Learned estimates of DFT results for real and hypothetical materials (not first-principles results).

ML-r²SCAN gives ScMnInC2 [#119] a plasma frequency of 3.65 eV. ML-r²SCAN predicts that Ti3Fe3Ni2Mo2W4 [Im-3m] has a plasma frequency of 3.01 eV. ML-r²SCAN, from the Fermi surface predicts that Mg2Al3Cu3 [R3m] has a mean plasma frequency of 6.34 eV. ML-r²SCAN gives Pt6CuGa5 [P4/mmm] a plasma frequency of 6.43 eV. ML-r²SCAN predicts that BeAl5S8 [#216] has a plasma frequency of 3.03 eV. ML-r²SCAN gives Sc5RhAg4 [#123] a plasma frequency of 4.91 eV. ML-r²SCAN gives CaFe3Ir4Ru2 [#215] a plasma frequency of 2.75 eV. ML-r²SCAN gives BaNiGe3 [#63] a plasma frequency of 4.08 eV.